Machine-learning estimates, not calculations

Crystal, Space group, System, Functional, Remark, Result
hafnia, Pca2_1, pair made of tungsten incorporated on the hafnium sublattice and phosphorus incorporated on the oxygen sublattice, ML-estimated HSE06, -, E_bind for (P_O–W_Hf) (q = -3) from P_O (q = -1) + W_Hf (q = -2) (positive if bound) 0.74 eV
beta-Ga2O3, C2/m, Si on Ga's site next to interstitial C, ML-estimated HSE06, -, E_bind for EF at the CBM (positive if bound) 0.16 eV
monoclinic zirconium dioxide, P2_1/c, pair made of a nitrogen interstitial defect and indium incorporated on the zirconium sublattice, estimated HSE06, shallow levels aren't counted, trap depth Ec − Et (1+/2+) 3.88 eV
rutile germania, -, "Co_i diffusion, neutral charge state", ML-r2SCAN, -, migration barrier 0.34 eV